ML-r2SCAN+rVV10 predicts that Pb4 Sc1 Te5 in I4/mmm has a Drude plasma frequency of 1.92 eV.

ML-r2SCAN with HSE06's shift gives amorphous Ta47Ti32Zn21 oxide (remark: a learned potential made the glass; this method failed a lab check) an estimated optical band gap E_g from the Tauc plot of 4.32 eV.

an ML model of the study of adsorption in HSE06 (starting from r2SCAN's structures) gives the (111) surface of Ba2NiMoO6 in Fm-3m an oxygen adsorption energy calculated with the HSE06 hybrid functional of 2.44 eV.

ML-DFT (r2SCAN) gives Ta18Sc6.9Hf6.6O68.5 glass (remark: a learned potential made the glass) a static dielectric constant of 19.0.

ML-DFT (r2SCAN) predicts that Mg2SnO4 in Pna21 has a total (electronic + ionic) dielectric constant of 11.3.

ML-DFT (r2SCAN) gives a dilute Ca solute in Pd in Fm-3m a heat of solution ΔH_sol from the pure element of -1.88 eV.

ML-DFT (r2SCAN) predicts that Ce1 K2 O3 in C2/m has a K_0 of 65 GPa.

ML-DFT (r2SCAN) gives Ga1 In2 Mo2 S7 in C2/m (300 K) a lattice thermal conductivity κ_l in the absence of isotopic disorder of 5.5 W/(m K).

ML-r2SCAN with HSE06 band edges gives a H_i center in Ba1 O7 Si2 Zn2 in Cmcm (optimal growth conditions for forming the defect) (remark: further charges may be stable) a formation energy with the Fermi level at midgap of 0.72 eV.

ML-r2SCAN and HSE06 gives Al1 Ce3 Mn1 S7 in P63 an ε_inf of 5.91.

ML-DFT (r2SCAN) predicts that La1 O4 Pt2 in I41/a has a formation energy of -1.77 eV/atom.

ML-DFT (r2SCAN) predicts that an Y3Si5/AlN(10-10) Schottky junction has an interface energy per unit area of 1.46 J/m².

ML-r2SCAN+rVV10 predicts that Al1 S5 Sc1 Sr2 in Cmc21 has a conduction-band effective mass of 0.69 m_0.

ML-DFT (r2SCAN) gives GeAsTe2 glass (remark: a learned potential made the glass) a static dielectric constant of 22.4.

ML-DFT (LDA) gives As9 La15 Ru2 Zn14 in P63/mcm a K_0 of 78 GPa.

ML-DFT (r2SCAN) gives Ga3 Li1 Na1 Sb3 in P-62c (remark: without LO-TO splitting) a highest phonon wavenumber at q = 0 (without LO–TO splitting) of 316 1/cm.